Estimates, from a fitted model

# ML-estimated thermal conductivity [W/(m K)]; ML-estimated volume modulus [GPa]; ML-estimated enthalpy of formation [eV atom⁻¹]
CdNa₂SiSe₄ (#82) 0.81, 31.5, -0.94
Sr₃SbP 1.41, 39.0, -1.19
SmI2 0.96, 19.5, -1.63
CsGe₂Br₅ (#140) 0.441, 11.7, -1.01
Sb₂O₂.₉S₀.₁ 1.70, 29.1, -1.42
LaMg3P3 3.38, 59, -1.06
P-1 Ni2B2O5 8.4, 151, -2.03
RhBr₃ 1.96, 23.5, -0.59
Tl4Al2CuSe6 0.369, 26.0, -0.63
Cu3SnSb7 3.81, 58, -0.04
Ba₀.₁Sr₀.₉SnO₃ 3.52, 165, -2.61
CsLiCaTmF7 1.09, 45.4, -3.89
MnSe3 1.82, 37.9, -0.48
K₁.₂Y₀.₁Ta₀.₉Cl₆ 0.69, 10.9, -1.82
LiTl₃S₂ 0.81, 19.4, -0.58
SrSi₂N₂O₂ 4.62, 112, -2.35
Er₀.₄Ho₀.₆Ga₃ 32.5, 76, -0.56
Rh₂MgSe₄ 3.83, 87, -0.70
NaAg2F3 1.00, 56, -1.68
OsCuSr₂S₆ (#87) 1.26, 64, -1.09
MnNb₂Sb₆ 4.97, 95, -0.28
IrIO 7.2, 46.6, -0.46
YbMg2P2 4.12, 63, -1.14
Al3TaO7 3.83, 187, -3.31